Neural-network predictions for known or invented materials (not calculations)

We ran ML-r²SCAN+rVV10 on non-crystalline Ta₀.₅₂Ba₀.₂₄Zr₀.₁₄Al₀.₁O₁.₉₇ (remark: a learned potential made the glass) and found that its formation energy E_f is -3.26 eV atom⁻¹. When amorphous C71H29 at 2.332 g/cm³ is calculated with ML-r²SCAN+rVV10 (remark: a learned potential made the glass), the formation energy E_f is 0.32 eV atom⁻¹. When amorphous Sn52As34Zr14 oxide is calculated with ML-r²SCAN+rVV10 (remark: a learned potential made the glass), the formation energy E_f is -1.94 eV atom⁻¹. When non-crystalline In₀.₅₈Zn₀.₃₆Ga₀.₀₆O₁.₃₂ is calculated with ML-r²SCAN+rVV10 (remark: a learned potential made the glass), the formation energy E_f is -1.71 eV atom⁻¹. When non-crystalline Ge₂₅Se₁₁Si₆Te₅₈ is calculated with ML-r²SCAN+rVV10 (remark: a learned potential made the glass), the formation energy E_f is 0.00 eV atom⁻¹. We ran ML-r²SCAN on amorphous Cu55Au22La12Mo11 (remark: a learned potential made the glass) and found that its formation energy E_f is -0.04 eV atom⁻¹. When non-crystalline Ag₈Sb₁₇Se₇₅ is calculated with ML-r²SCAN+rVV10 (remark: a learned potential made the glass), the formation energy E_f is -0.01 eV atom⁻¹. We ran ML-r²SCAN+rVV10 on amorphous Hf48W41Bi11 oxide (remark: a learned potential made the glass) and found that its formation energy E_f is -2.81 eV atom⁻¹. When amorphous As9Ge8Se67S16 is calculated with ML-r²SCAN+rVV10 (remark: a learned potential made the glass), the formation energy E_f is -0.01 eV atom⁻¹. We ran ML-r²SCAN+rVV10 on non-crystalline Zr₀.₄Ti₀.₂₈Ta₀.₂₆Lu₀.₀₆O₂.₁ (remark: a learned potential made the glass) and found that its formation energy E_f is -3.39 eV atom⁻¹. When amorphous Sr61In23Ta16 oxynitride with 50% N is calculated with ML-r²SCAN+rVV10 (remark: a learned potential made the glass), the formation energy E_f is -1.91 eV atom⁻¹. When amorphous Zr75Al25 oxide is calculated with ML-r²SCAN+rVV10 (remark: a learned potential made the glass), the formation energy E_f is -3.57 eV atom⁻¹. We ran ML-r²SCAN+rVV10 on non-crystalline As₃₂Ge₂₇Se₃₃Sn₈ (remark: a learned potential made the glass) and found that its formation energy E_f is -0.06 eV atom⁻¹. When non-crystalline Ga₀.₄₄Zr₀.₃₁Al₀.₁₆Nb₀.₀₉O₁.₇₄₅ is calculated with ML-r²SCAN+rVV10 (remark: a learned potential made the glass), the formation energy E_f is -2.83 eV atom⁻¹. When non-crystalline C₄₂Mo₅₈ (ρ = 2.599 g/cm³) is calculated with ML-r²SCAN+rVV10 (remark: a learned potential made the glass), the formation energy E_f is 0.35 eV atom⁻¹. When non-crystalline Sn₀.₇₆Ga₀.₁₅W₀.₀₉O₂.₀₁₅ is calculated with ML-r²SCAN+rVV10 (remark: a learned potential made the glass), the formation energy E_f is -1.81 eV atom⁻¹. We ran ML-r²SCAN+rVV10 on amorphous Ti55Ge23Cu22 oxide (remark: a learned potential made the glass) and found that its formation energy E_f is -2.59 eV atom⁻¹. We ran ML-r²SCAN+rVV10 on amorphous Ga5S95 (remark: a learned potential made the glass) and found that its formation energy E_f is -0.01 eV atom⁻¹. When non-crystalline Si₀.₅₇Sr₀.₄₃O₁.₅₇ is calculated with ML-r²SCAN+rVV10 (remark: a learned potential made the glass), the formation energy E_f is -3.18 eV atom⁻¹. We ran ML-r²SCAN+rVV10 on non-crystalline Zn₀.₄₁Si₀.₃₇Sn₀.₂₂O₁.₅₉ (remark: a learned potential made the glass) and found that its formation energy E_f is -2.19 eV atom⁻¹. When non-crystalline Al₀.₅₆Ta₀.₃₇Hf₀.₀₇O₁.₉₀₅ is calculated with ML-r²SCAN+rVV10 (remark: a learned potential made the glass), the formation energy E_f is -3.16 eV atom⁻¹. We ran ML-r²SCAN+rVV10 on non-crystalline Si₀.₉₁La₀.₀₉OxNy (N/(N+O) = 0.21) (remark: a learned potential made the glass) and found that its formation energy E_f is -2.57 eV atom⁻¹. When non-crystalline In₀.₅₃Sn₀.₂₉W₀.₁₈O₁.₉₁₅ is calculated with ML-r²SCAN+rVV10 (remark: a learned potential made the glass), the formation energy E_f is -1.88 eV atom⁻¹. We ran ML-r²SCAN+rVV10 on non-crystalline Ta₀.₅₇Lu₀.₂₃Al₀.₂O₂.₀₇ (remark: a learned potential made the glass) and found that its formation energy E_f is -3.23 eV atom⁻¹.